# Neural-network predictions for real and hypothetical materials (not first-principles results)

Compound & Symmetry & Theory & Result \\
\hline
Na5Ce3S8 & R-3m & ML-r2SCAN+D4 & compression modulus 42.4 GPa \\
Ba3Ca2O6 & I4/mmm & ML-r²SCAN & estimated band gap 1.88 eV \\